formula  symmetry  functional  result
Ba2Li3AlGa2Pt2O12  P-1  ML-r2SCAN meta-GGA  sum of IR intensities 12736 km/mol
Ca6NiCu  P4/nmm  ML-r2SCAN meta-GGA  net magnetization 0.013 μ_B/atom